# Neural-network predictions for real and hypothetical materials (not calculations)

compound  symmetry  case  method  remark  result
cobalt iron germanide (CoFeGe2)  P21/m  (0 1 1) face  ML-RPBE  -  RPBE ΔE_ads(*H) -0.18 eV
lanthanum zinc germanide (La3Zn4Ge4)  Immm  (1 0 7) face  ML-r2SCAN meta-GGA  -  work function 3.67 eV
Fm-3m CaF2(111) on I4/mcm Ba3SiO5(110)  -  -  ML-r2SCAN+rVV10 with HSE06 band edges  -  valence band offset of CaF2 with respect to Ba3SiO5 -4.20 eV
Ag(001) on NaTaO3(120) (orthorhombic perovskite structure)  -  -  ML-r2SCAN+rVV10  this method failed a lab check  ideal work of separation (W_sep) 0.49 J/m²